At the ML-r2SCAN meta-GGA level, a-Ga0.56Ge0.14Te0.3 (remark: a learned potential made the glass) shows a low-frequency dielectric constant of 20.3.
According to ML-HSE06+SOC, the CdTe0.75S0.25/AlSb interface on a (001) ZnTe substrate (remark: this method failed a lab check) has a valence-band edge of CdS0.25Te0.75 above that of AlSb of -0.45 eV.
At the ML-DFT (PBEsol) level, Ba2CaScPO3 [P4/nmm] shows a heat of formation of -2.62 eV/atom.
At the ML-r2SCAN meta-GGA level, C11H8Br2 [P21] shows an average electron effective mass of 4.4 m_e.
According to ML-r2SCAN, quasi-harmonic to first order, KRb4Ca4V4O16F [I-4] has a r2SCAN-calculated average linear thermal expansivity at room temperature of 15.8 ppm/K.
At the ML-HSE06 with spin-orbit coupling where it matters, averaged at 300 K, over all directions level, AlCuMg2S4 [Pmn21] (carriers: holes) shows an average hole effective mass (HSE06) of 3.3 m_e.
At the ML-r2SCAN meta-GGA level, a-Nb0.75In0.17Ta0.08O2.33 (remark: a learned potential made the glass) shows a low-frequency dielectric constant of 21.5.
According to an ML model of a dielectric-dependent hybrid+SOC, SrTiO3/SrHf0.75Ti0.25O3 on La0.5Bi0.5ScO3(001) (remark: this method failed a lab check) has a conduction-band edge of SrHf0.75Ti0.25O3 above that of SrTiO3 of 0.89 eV.
According to ML-r2SCAN+U and HSE06, FeO6Sr2Yb [Fm-3m] has a low-frequency dielectric constant of 28.7.
At the ML-r2SCAN+rVV10 level, InK3Sb2 [Ibam] shows an effective mass of holes of 1.86 m_e.
At the ML-r2SCAN with HSE06 band edges level, O vacancy in Ge(MoO3)2 [Pa-3] (remark: further charges may be stable) shows a (0/−1) charge transition level above the VBM of 2.29 eV.
According to ML-r2SCAN with HSE06's shift, a-SiWOxNy (Si:W = 83:17, O:N = 35:65) (remark: a learned potential made the glass; this method failed a lab check) has an estimated E_Tauc of 3.55 eV.